compound, symmetry, functional, F_vib including zero-point energy at 298 K [meV atom⁻¹]
monoclinic Mn₂YO₄, No. 8, ML-DFT-r2SCAN, 33
monoclinic Ga₄CaO₇, No. 15, ML-DFT-r2SCAN, 42
orthorhombic AlSrH₅, No. 71, ML-DFT-r2SCAN, 134
tetragonal MgAg₂SiTe₄, No. 121, ML-r2SCAN+rVV10, -51
trigonal BiLaNaHO₃, No. 143, ML-DFT-r2SCAN, 30
tetragonal Au₄SrBaF₁₆, No. 82, ML-DFT-r2SCAN, -2
orthorhombic TaCuBaTe₄, No. 23, ML-r2SCAN+rVV10, -67
orthorhombic TaSF₃, No. 39, ML-r2SCAN+rVV10, 10
tetragonal TiZnAg₂O₄, No. 82, ML-DFT-r2SCAN, 3
Ag2ZrInS4, I-4, ML-DFT-r2SCAN, -38
tetragonal CoMg₂O₄, No. 91, ML-r2SCAN+U+rVV10, 63
orthorhombic RePdF₇, No. 74, ML-DFT-r2SCAN, 13